Rough figures, taken from calculations and perturbed at random

approximate HSE06 gives the Li_Ga-P_N complex in wurtzite GaN (remark: Li_Ga–P_N can rearrange into a lower defect) a binding energy when E_F lies at the conduction band's bottom of 0.51 eV.